According to ML-r2SCAN+rVV10, Mg5Zn3In6F22 (Fm-3m) (at 300 K) has an isotopically pure lattice thermal conductivity of 1.00 W/(m K).
At the ML-r2SCAN+rVV10 level, trigonal calcium bismuth selenide Ca2Bi2Se5 (P-3m1, no. 164) shows a mean lattice thermal conductivity with one isotope of each element at 300 K by the Boltzmann equation in r2SCAN of 2.53 W/(m K).
According to ML-r²SCAN, MgAl2GeN4 (Pmn21) (temperature: 300) has a mean lattice thermal conductivity with one isotope of each element at 300 K by the Boltzmann equation in r2SCAN of 99 W/(m K).
According to ML-r2SCAN+rVV10, Na4Si2S5 (Cm) (at 300 K) has an isotopically pure lattice thermal conductivity of 1.17 W/(m K).